formula & space group & functional & static dielectric constant \\
\hline
SmY$_3$Cr$_2$O$_{12}$ & I$\bar{4}$2m & ML-DFT-r2SCAN & 14.0 \\
Fe2Ge2O7 & C2/c & ML-DFT-HSE06 & 10.6 \\
La$_2$W$_3$O$_{12}$ & C2/c & ML-DFT-r2SCAN & 11.1 \\
CoSbS$_3$ & R$\bar{3}$ & ML-r2SCAN and r2SCAN+rVV10 & 18.9 \\